According to ML-DFT (r2SCAN), SrPt5Sn2 (space group Immm) has a T$_{Debye}$ of 224 K.